ML estimates for known or invented materials (not calculations):

1. Ca2N on H-terminated diamond(001): ML-r²SCAN with HSE06 band edges (remark: this method failed a lab check) electron Schottky barrier 3.75 eV
2. ordered Sn<sub>0.5</sub>Ge<sub>0.5</sub>Pd<sub>3</sub>O<sub>8</sub> (P4/nbm): ML-r²SCAN bulk elastic modulus 229 GPa
3. film of a-La<sub>0.5</sub>Y<sub>0.5</sub>O<sub>1.29</sub>N<sub>0.14</sub> on Si: ML-r²SCAN with hybrid band edges (remark: a learned potential made the glass; this method failed a lab check) electron barrier height 1.39 eV
4. Bi<sub>4</sub>MoTeO<sub>12</sub> (P2<sub>1</sub>): ML-r²SCAN effective hole mass 4.4 mₑ
5. Y<sub>4</sub>Ni<sub>2</sub>GaGe<sub>4</sub> (C2/m): ML-r²SCAN plasma energy ħω_p 2.53 eV
6. Ga<sub>3</sub>Ge<sub>10</sub>Sb<sub>8</sub>Se<sub>79</sub> glass (at.%): ML-r²SCAN+D3 (remark: a learned potential made the glass) formation energy E<sub>f</sub> -0.09 eV atom⁻¹
7. MgAs<sub>2</sub>O<sub>6</sub> (C2/c): ML-r²SCAN (remark: without LO-TO splitting) highest Γ-point phonon frequency 982 cm-1
8. Ti<sub>5</sub>OsNb<sub>18</sub>O<sub>36</sub> (P3): ML-r²SCAN+U and PBEsol+U static dielectric constant κ 23.0
9. (001) Mn<sub>8</sub>Fe<sub>7</sub>Si<sub>35</sub>W<sub>5</sub>C<sub>6</sub> surface (Cmmm): ML-r²SCAN surface formation energy 2.02 J m-2
10. SnO<sub>2</sub>–Ga<sub>2</sub>O<sub>3</sub>–SiO<sub>2</sub>–In<sub>2</sub>O<sub>3</sub> glass (67.4 mol% SnO<sub>2</sub>, 12.2 mol% Ga<sub>2</sub>O<sub>3</sub>, 16.3 mol% SiO<sub>2</sub>, 4.1 mol% In<sub>2</sub>O<sub>3</sub>): ML-r²SCAN+rVV10 (remark: a learned potential made the glass) modulus of elasticity in tension 116 GPa
11. Al<sub>9</sub>O<sub>12</sub>(AsO<sub>4</sub>) (P2<sub>1</sub>): ML-r²SCANh static dielectric constant κ 7.7
12. Zn<sub>x</sub>Mg<sub>1−x</sub>Se (x = 0.4375)/Al<sub>0.875</sub>Ga<sub>0.125</sub>As<sub>0.9375</sub>P<sub>0.0625</sub> interface, strained to InAs<sub>0.375</sub>P<sub>0.625</sub> (001): ML-HSE06 + spin-orbit coupling (remark: this method failed a lab check) valence band lineup (Zn<sub>0.4375</sub>Mg<sub>0.5625</sub>Se measured from Al<sub>0.875</sub>Ga<sub>0.125</sub>As<sub>0.9375</sub>P<sub>0.0625</sub>) -1.10 eV
13. CaMg<sub>2</sub>P<sub>2</sub> (P-3m1): ML-r²SCAN bulk elastic modulus 61 GPa
14. Y(0001) on SnO2(101) (rutile structure): ML-r²SCAN+rVV10 with HSE06 band edges electron Schottky barrier -0.35 eV
15. amorphous Ta53Si24Zr23 oxide: ML-r²SCAN with HSE06's shift (remark: a learned potential made the glass; this method failed a lab check) estimated Tauc band gap 4.92 eV
16. Pbcn W2C(101) on Pm-3m KMgH3(100): ML-r²SCAN+rVV10 with HSE06 band edges (remark: this method failed a lab check) electron Schottky barrier 0.94 eV
17. PbHf<sub>x</sub>Ge<sub>1−x</sub>O<sub>3</sub> (x = 0.75)/CaSnO<sub>3</sub> interface, strained to SrTiO<sub>3</sub> (001): an ML model of a dielectric-dependent hybrid + spin-orbit coupling (remark: this method failed a lab check) conduction band lineup (CaSnO<sub>3</sub> measured from PbHf<sub>0.75</sub>Ge<sub>0.25</sub>O<sub>3</sub>) 0.51 eV
18. PrAgAs2 (P4/nmm): ML-r²SCAN+rVV10 ΔH<sub>f</sub> -0.92 eV atom⁻¹
19. Si<sub>62</sub>C<sub>38</sub> glass (2.391 g/cc): ML-r²SCAN+rVV10 (remark: a learned potential made the glass) modulus of elasticity in tension 164 GPa
20. SrZn<sub>2</sub>SeSi (Imm2): ML-r²SCAN bulk elastic modulus 59 GPa
21. CuSiO<sub>3</sub> (P4/mbm): ML-r²SCAN+U shear modulus G 32.5 GPa
22. In0.75Al0.25As0.3125P0.125Sb0.5625/Zn0.3125Mg0.6875Te on InP(001): ML-HSE06 + spin-orbit coupling (remark: this method failed a lab check) valence band lineup (In<sub>0.75</sub>Al<sub>0.25</sub>As<sub>0.3125</sub>P<sub>0.125</sub>Sb<sub>0.5625</sub> measured from Zn<sub>0.3125</sub>Mg<sub>0.6875</sub>Te) 0.92 eV
23. Ge<sub>26</sub>As<sub>37</sub>Te<sub>37</sub> glass (at.%): ML-r²SCAN with HSE06's shift (remark: a learned potential made the glass; this method failed a lab check) estimated Tauc band gap 0.59 eV
24. GaMg<sub>2</sub>O<sub>4</sub> (I4<sub>1</sub>/a): ML-r²SCAN and HSE06 ε<sub>∞</sub> 3.21
25. Pa2NpO6 (P3m1): ML-r²SCAN+U estimated band gap 0.00 eV
26. zinc-blende BeTe, At<sub>Te</sub> center: ML-HSE (remark: further charges may be stable) E(1+/0) - E<sub>VBM</sub> 2.56 eV
27. Li<sub>6</sub>WN<sub>4</sub> (P4<sub>2</sub>/nmc): ML-r²SCAN shear modulus G 73 GPa
28. interface between La<sub>2</sub>Sn<sub>5</sub> and AlN(0001): ML-r²SCAN with HSE06 band edges (remark: this method failed a lab check) electron Schottky barrier 2.27 eV
29. amorphous Si7Ge6Te70Se17: ML-r²SCAN+rVV10 (remark: a learned potential made the glass) density ρ 5.15 g/cc
30. LiF(100)/Cs<sub>2</sub>SnCl<sub>6</sub>(111) interface: ML-r²SCAN+rVV10 with HSE06 band edges valence band lineup (LiF measured from Cs<sub>2</sub>SnCl<sub>6</sub>) -1.54 eV
31. amorphous SiO<sub>2</sub>/HfO<sub>2</sub> stack with an oxide layer whose cations are 75% neodymium and 25% zirconium: ML-r²SCAN (remark: a learned potential made the glass; this method failed a lab check; the HfO2 is largely crystalline) ΔV<sub>th</sub> -0.464 V
32. amorphous In23Ti26Se51: ML-r²SCAN with HSE06's shift (remark: a learned potential made the glass; this method failed a lab check) estimated Tauc band gap 1.61 eV